Estimates from a network trained on simulations for materials that may not exist (not calculations):

When trigonal CaMgRuC2 in P3m1 is calculated with ML-HSE06, the estimated band gap is 0.00 eV.
We ran ML-HSE06 on monoclinic NiCr2Si2O8 in P2_1/c and found that its estimated band gap is 4.47 eV.
When HgAu2S4 in R32 is calculated with ML-HSE06, the estimated band gap is 1.61 eV.
When BiMnPdO6 in P42nm is calculated with ML-HSE06, the estimated band gap is 0.45 eV.
We ran ML-HSE06+D3 on orthorhombic RbErZnSe3 in Cmcm (remark: 4f levels left out) and found that its estimated band gap is 3.07 eV.
We ran ML-HSE06 on rhombohedral LaInSe2 in R-3m and found that its estimated band gap is 1.44 eV.
We ran ML-HSE06 on rhombohedral Sr8La15RhO32 in R-3m and found that its estimated band gap is 3.64 eV.
We ran ML-DD-r2SCANH with spin-orbit coupling on tetragonal CaCdSi2As4 in I-4 and found that its estimated band gap is 1.53 eV.